{"formula": "Li4 Mo4 O13 V1", "sg": "Cmce, orthorhombic", "xc": "ML-r2SCAN+U", "effective mass of electrons [m_e]": 7.0}